Estimates, from a fitted model

Columns: ML-estimated incompressibility [GPa]; ML-estimated volume per atom [Å³/atom]; ML-estimated thermal conductivity [W/(m K)]; ML-estimated shear modulus μ [GPa]; ML-estimated heat of formation [eV atom⁻¹]
Sr<sub>5</sub>N<sub>6</sub> is 56 19.71 2.64 29.4 -0.68
Ti<sub>2.96</sub>B<sub>0.0588</sub>Al<sub>0.9212</sub>Si<sub>0.06</sub> is 112 16.65 6.3 59 -0.30
C2/m NaBaBSe<sub>3</sub> is 25.1 27.0 0.99 12.5 -1.25
Cmmm Ta<sub>7</sub>O is 222 16.59 14.7 85 -0.51
Zn2Ge is 71 17.98 21.4 36.2 -0.04
Ni<sub>3</sub>Ta<sub>2</sub>O<sub>8</sub> is 186 10.63 4.23 82 -2.24
Sr3Sb2 is 34.6 36.7 1.31 19.1 -1.14
InSe0.2S0.8 is 37.0 24.2 2.36 20.0 -0.68